# Surrogate-model predictions

We ran ML-r²SCAN+U+rVV10 on Cs$_{2}$RbGa$_{3}$I$_{8}$Br$_{4}$ (P-1) (remark: without LO-TO splitting) and found that its top optical phonon is 258 cm⁻¹.

We ran ML-HSE06 hybrid DFT on Ru$_{3}$TeO$_{8}$ (P2/c) (remark: without LO-TO splitting) and found that its top optical phonon is 768 cm⁻¹.

When USO4 (C2) is calculated with ML-HSE06 hybrid DFT (remark: without LO-TO splitting), the top optical phonon is 1011 cm⁻¹.

We ran ML-r2SCAN meta-GGA on Be$_{2}$Se$_{3}$O$_{8}$ (C2/c) (remark: without LO-TO splitting) and found that its top optical phonon is 1005 cm⁻¹.

We ran ML-r2SCAN meta-GGA on Hf$_{3}$Ta$_{2}$V$_{4}$B$_{4}$N$_{2}$ (P-6m2) (remark: without LO-TO splitting) and found that its top optical phonon is 738 cm⁻¹.

When intermetallic MgFeRhPd (R3) is calculated with ML-r2SCAN meta-GGA (remark: without LO-TO splitting), the top optical phonon is 283 cm⁻¹.

When Al$_{2}$Si$_{2}$O$_{7}$ (Pnma) is calculated with ML-r²SCANh (remark: without LO-TO splitting), the top optical phonon is 1210 cm⁻¹.

When Sm$_{3}$O$_{4}$I (Cmcm) is calculated with ML-r2SCAN meta-GGA (remark: without LO-TO splitting), the top optical phonon is 583 cm⁻¹.

We ran ML-r2SCAN meta-GGA on Ca2NbWN5 (Cmc21) (remark: without LO-TO splitting) and found that its top optical phonon is 959 cm⁻¹.

We ran ML-r²SCAN+U on LuCoSnBi$_{5}$O$_{12}$ (P2$_{1}$/c) (remark: without LO-TO splitting) and found that its top optical phonon is 628 cm⁻¹.

When K$_{6}$CdGa$_{2}$TeP$_{4}$ (Pc) is calculated with ML-r2SCAN meta-GGA (remark: without LO-TO splitting), the top optical phonon is 353 cm⁻¹.

We ran ML-r2SCAN meta-GGA on C$_{15}$H$_{14}$N$_{4}$O$_{4}$ (P-1) (remark: without LO-TO splitting) and found that its top optical phonon is 3249 cm⁻¹.

We ran ML-r2SCAN meta-GGA on FePd$_{3}$O$_{6}$ (iron palladium oxide) (Cmmm) (remark: without LO-TO splitting) and found that its top optical phonon is 686 cm⁻¹.

We ran ML-r2SCAN meta-GGA on Ca$_{16}$FeSi$_{7}$O$_{32}$ (P1) (remark: without LO-TO splitting) and found that its top optical phonon is 1014 cm⁻¹.

When Rb3OBr (Pm-3m) is calculated with ML-r²SCAN+rVV10 (remark: without LO-TO splitting), the top optical phonon is 224 cm⁻¹.

We ran ML-r2SCAN meta-GGA on MgSeO4 (Cmmm) (remark: without LO-TO splitting) and found that its top optical phonon is 817 cm⁻¹.